Surrogate-model predictions

ML-estimated HSE06 hybrid DFT predicts that K on Hf's site next to Nb on Hf's site in monoclinic HfO2 (P21/c) has an E$_b$ ((K$_{\mathrm{Hf}}$-Nb$_{\mathrm{Hf}}$)[+] formed from K$_{\mathrm{Hf}}$[0] + Nb$_{\mathrm{Hf}}$[+], isolated defects minus complex) of 0.36 eV. ML-HSE06 hybrid DFT gives Cd$_{\mathrm{Ga}}$-Ga$_{\mathrm{i}}$ in monoclinic gallium oxide an E$_b$ (neutral pair from neutral constituents, isolated defects minus complex) of 4.02 eV. ML-predicted HSE06 hybrid DFT predicts that P$_{\mathrm{Si}}$-Sr$_{\mathrm{Si}}$ in β-silicon nitride (P6$_3$/m, hexagonal) has an E$_b$ (n-type limit, E$_F$ = E$_c$, isolated defects minus complex) of -1.59 eV. ML-predicted r2SCAN meta-GGA predicts that P migration by the interstitial mechanism in MgO (Fm-3m) (rock-salt, charge +5) has a migration barrier of 3.23 eV. ML-estimated HSE06 hybrid DFT gives Al on In's site next to interstitial Fe in zinc-blende InP (F-43m) an E$_b$ ((Al$_{\mathrm{In}}$-Fe$_{\mathrm{i}}$)[2+] formed from Al$_{\mathrm{In}}$[0] + Fe$_{\mathrm{i}}$[2+], isolated defects minus complex) of 0.14 eV. ML-HSE06 hybrid DFT gives B on Zn's site next to a vacancy of Zn in ZnTe (F-43m) an E$_b$ (neutral pair from neutral constituents, isolated defects minus complex) of 2.49 eV. ML-HSE06 hybrid DFT predicts that O$_{\mathrm{Si}}$-Sb$_{\mathrm{Si}}$ in silicon-I has an E$_b$ ((O$_{\mathrm{Si}}$-Sb$_{\mathrm{Si}}$)[0] formed from O$_{\mathrm{Si}}$[-] + Sb$_{\mathrm{Si}}$[+], isolated defects minus complex) of 1.53 eV. estimated HSE06 hybrid DFT gives Ca$_{\mathrm{Sn}}$-H$_{\mathrm{i}}$ in rutile tin dioxide an E$_b$ (neutral pair from neutral constituents, isolated defects minus complex) of 3.09 eV. estimated HSE06 hybrid DFT predicts that Sc on Ti's site next to Sn on Ti's site in rutile TiO2 (P42/mnm) has an E$_b$ ((Sc$_{\mathrm{Ti}}$-Sn$_{\mathrm{Ti}}$)[+] formed from Sc$_{\mathrm{Ti}}$[+] + Sn$_{\mathrm{Ti}}$[0], isolated defects minus complex) of -0.01 eV. surrogate HSE06 hybrid DFT predicts that interstitial Cl next to interstitial H in zinc-blende GaP (F-43m) has an E$_b$ ((Cl$_{\mathrm{i}}$-H$_{\mathrm{i}}$)[2+] formed from Cl$_{\mathrm{i}}$[+] + H$_{\mathrm{i}}$[+], isolated defects minus complex) of 0.05 eV. ML-estimated HSE06 hybrid DFT gives F$_{\mathrm{O}}$-Sn$_{\mathrm{Hf}}$ in zircon-type hafnium silicate (remark: shallow levels aren't counted) a (+/-) CTL above the VBM of 4.44 eV. ML-HSE06 hybrid DFT gives Ga$_{\mathrm{La}}$-H$_{\mathrm{i}}$ in rhombohedral lanthanum aluminate (R-3c, rhombohedral) an E$_b$ ((Ga$_{\mathrm{La}}$-H$_{\mathrm{i}}$)[-] formed from Ga$_{\mathrm{La}}$[0] + H$_{\mathrm{i}}$[-], isolated defects minus complex) of 1.36 eV.